* Cu₄Bi₂O(011) slab (No. 2): ML-r²SCAN electron work function 4.25 eV
* Cd₄Al₆Te₁₃ (No. 217): ML-HSE estimated energy gap 2.32 eV
* amorphous Ga16Si14S70: ML-r2SCAN+rVV10 (remark: a learned potential made the glass) formation energy -0.50 eV per atom
* ordered Sn₀.₂₅Ge₀.₅Si₀.₂₅(102) slab (No. 122): ML-r2SCAN+rVV10 ionisation energy 4.91 eV
* BaSrCa₂F₈ (No. 139): ML-HSE estimated energy gap 8.84 eV
* amorphous Si₁₈.₁Ta₁₃.₁O₆₈.₈: ML-r²SCAN (remark: a learned potential made the glass) formation energy -2.92 eV per atom
* Sr₄HfO₆ (No. 167), vacancy-mediated strontium self-diffusion, ion charge: 2, path: the easiest: ML-r2SCAN on a learned potential's paths diffusion energy barrier 1.55 eV
* Sr₂GeAs₂(001) slab (No. 13): ML-r2SCAN+rVV10 surface formation energy 0.65 J m-2